Estimated by a model fitted to DFT

ML-predicted r2SCAN+rVV10 gives P6₃/mmc Ti₂InN (0001)/R3̄m CaCN₂ (112̄0) (remark: this method failed a lab check: work of separation) an interface separation energy of 1.35 J m-2. ML-predicted r2SCAN+rVV10 gives I4/mmm Ba₄Sb₂O (001)/I4₁/a CaZnF₄ (001) an interface separation energy of 0.78 J m-2. ML-predicted r2SCAN+rVV10 predicts that P6̄m2 ZrTe (101̄1)/P3̄1m CaSb₂O₆ (101̄1) (remark: this method failed a lab check: work of separation) has an interface separation energy of 3.26 J m-2. ML-predicted r2SCAN+rVV10 predicts that I4/m Ti5Se4(110) on I4/mcm RbN3(112) (remark: this method failed a lab check: work of separation) has an interface separation energy of 0.53 J m-2. ML-predicted r2SCAN+rVV10 gives Pnma PdSi(101) on R3m KBrO3(11-20) (remark: this method failed a lab check: work of separation) an interface separation energy of 1.16 J m-2. ML-predicted r2SCAN+rVV10 gives P-6m2 NbN(10-11) on F-43m CdS(110) (remark: this method failed a lab check: work of separation) an interface separation energy of 2.14 J m-2. ML-predicted r2SCAN+rVV10 predicts that P6₃/mmc La (0001)/Pm3̄m HfRu (100) has an interface separation energy of 4.25 J m-2. ML-predicted r2SCAN+rVV10 gives P2₁/c MoO₂ (100)/P6/mmm YSi₂ (101̄1) an interface separation energy of 1.52 J m-2. ML-predicted r2SCAN+rVV10 gives I4/m Hf₅Te₄ (110)/P4₂/mnm MgF₂ (100) (remark: this method failed a lab check: work of separation) an interface separation energy of 0.41 J m-2. ML-predicted r2SCAN+rVV10 predicts that Pm-3m ScAl3(110) on I-42d CuAlSe2(101) (remark: this method failed a lab check: work of separation) has an interface separation energy of 1.5 J m-2. ML-predicted r2SCAN+rVV10 predicts that P-3m1 HfTe2(0001) on R-3m TlBiTe2(0001) (remark: this method failed a lab check: work of separation) has an interface separation energy of 0.27 J m-2. ML-predicted r2SCAN+rVV10 gives Fm-3m InTe(110) on P63/mmc Zn(10-10) an interface separation energy of 0.77 J m-2.